crystal & symmetry & method & CIE 1976 lightness \\
\hline
orthorhombic Ba$_2$GaB$_7$Rh$_8$ & Amm2, orthorhombic & ML-r2SCAN meta-GGA & 73.7 \\